Surrogate-model predictions

| crystal | symmetry | system | theory | result |
|---|---|---|---|---|
| SiC | F-43m | Mo_C–V_C pair [+1], 3C | surrogate r2SCAN | migration energy 5.9 eV |
| HfZrO4 | Pc | 0 state of interstitially diffusing Ar, ordered ferroelectric | estimated r2SCAN | long-range migration barrier 1.34 eV |
| GaP | F-43m | antimony migration by the vacancy mechanism, zinc-blende, on Ga's site, paired with a vacancy of Ga, charge -1 | ML-predicted HSE06 | activation energy for migration 2.44 eV |
| hafnon, HfSiO4 | - | Pt_int carrying total charge +1 | estimated r2SCAN | migration barrier 0.84 eV |
| ZnSe | F-43m | Cu hopping via vacancies, zinc-blende, on Zn's site, paired with a vacancy of Zn, charge -3 | ML-r2SCAN | hopping barrier for long-range diffusion 1.42 eV |
| BeO | P63mc | F hopping via vacancies, wurtzite, on O's site, paired with a vacancy of O, charge +1 | ML-r2SCAN | diffusion barrier 5.37 eV |
| SnO2 | P42/mnm | mobile interstitial Ge [+2], rutile | ML-predicted r2SCAN | migration energy 1 eV |
| ZrO2 | P42/nmc | +3 state of mobile interstitial Au, tetragonal | ML-predicted r2SCAN | kinetic barrier to long-range diffusion 2.27 eV |
| Au | Fm-3m | He_i, fcc | surrogate r2SCAN | activation energy for migration 0.13 eV |
| AlAs | - | interstitial Ge atom in charge state -2, zinc-blende | ML-estimated r2SCAN | activation energy for migration 1.07 eV |
| ZnTe | F-43m | Ge_Zn–V_Zn complex with charge 0, zinc-blende | ML-estimated r2SCAN | migration enthalpy 1.72 eV |
| BAs | F-43m | Hf migration by the interstitial mechanism, zinc-blende, charge 0 | ML-r2SCAN | energy barrier for diffusion (excluding formation) 2.64 eV |